AgCl(110) with a CdZnTe<sub>2</sub>(100) [zincblende (110)] overlayer, fit 2 / ML-r²SCAN+rVV10 / interface dipole Δ: -0.4 eV
tetragonal TiPt<sub>6</sub>Bi [P4/mmm] / ML-r²SCAN / B: 206 GPa
rhombohedral ordered CuGa<sub>0.5</sub>Al<sub>0.5</sub> [R3m] / ML-r²SCAN / hyperbolic bandwidth: 0.00 eV
Ruddlesden-Popper K<sub>3</sub>Ni<sub>2</sub>F<sub>7</sub> / ML-r²SCAN+U / energy separation to the next conduction band of the same spin: 0.0 eV
monoclinic TiCr<sub>2</sub>Ir<sub>3</sub> [C2/m] / ML-r²SCAN / B: 237 GPa
NbAl2Zn2InRu6 [P4/mmm] / ML-r²SCAN / R at λ = 550 nm: 46 %
P7H6AuCl3N2 [Cc] / ML-r²SCAN+rVV10 shifted to the HSE06 gap / refractive index at 589 nm: 2.3
Na2YNpSe4 [P2/m] / ML-r²SCAN+rVV10 / maximum sphere-projected spin moment: 3.8 μ_B
PdSi(101)/Ba<sub>2</sub>SnO<sub>4</sub>(001) contact / ML-r²SCAN+rVV10 with HSE06 band edges (remark: this method failed a lab check) / hole Schottky barrier: 3.5 eV
orthorhombic Sr<sub>2</sub>AuIn<sub>5</sub> [Cmcm] / ML-r²SCAN / luminous transmittance of a 10 nm thick film: 20 %
tetragonal NaPuWO<sub>4</sub>(SO<sub>4</sub>) [I-4] / ML-r²SCAN / highest longitudinal piezoelectric constant e: 0.2 C/m²
tetragonal Y<sub>2</sub>Pt<sub>3</sub>AlSi<sub>4</sub> [P-4m2] / ML-r²SCAN / minimum plasma frequency: 2.7 eV